Estimates from a network trained on simulations for possibly hypothetical materials (not first-principles results).

* ZrRhSb (#216), Sb-site C: ML-r2SCAN with HSE06 band edges (remark: further charges may be stable) (0/−1) thermodynamic transition level below the conduction band edge 1.17 eV
* Hf3SnO8 (#3), Hf-site Ta: ML-DD-RSH-CAM (remark: further charges may be stable) (0/−1) thermodynamic transition level below the conduction band edge 0.99 eV
* HfO2 (P42/mnm), Al on Hf's site: ML-HSE06 (remark: further charges may be stable) (0/−1) thermodynamic transition level below the conduction band edge 4.85 eV
* Y2O2(O2) (#12), O-site Cl: ML-r2SCAN with HSE06 band edges (remark: further charges may be stable) (0/−1) thermodynamic transition level below the conduction band edge 3.08 eV